Estimates for ideal, clean interfaces

ML-estimated r2SCAN+rVV10 predicts that P6422 TaSi2(10-10) on P63/mmc AlTi4N3(0001) has a work of separation of 4.3 J/m².
ML-estimated r2SCAN+rVV10 gives KSmS2(10-14) on top of CaH2(001) a work of separation of 0.6 J/m².